Neural-network predictions (not simulated directly):

Compound & Space group & Method & Valence spin splitting [meV] \\
\hline
H15C7S3N2 & P21 & ML-r²SCAN + spin-orbit coupling & 0.7 \\